Neural-network predictions for materials that may not exist (not first-principles results)

- amorphous Zr85Al15 oxide: ML-r²SCAN+rVV10 (remark: a learned potential made the glass) energy of formation ΔEf -3.60 eV per atom
- melt-quenched amorphous Si31.8Al8.4O26.9N32.9: ML-r²SCAN+rVV10 (remark: a learned potential made the glass) energy of formation ΔEf -1.88 eV per atom
- amorphous Fe80Si15Ta5 oxide: ML-r²SCAN+rVV10 (remark: a learned potential made the glass) energy of formation ΔEf -2.31 eV per atom
- melt-quenched amorphous tantalum-yttrium-boron (12 at.% Ta, 4 at.% Y and 84 at.% B): ML-r2SCAN (remark: a learned potential made the glass) energy of formation ΔEf -0.18 eV per atom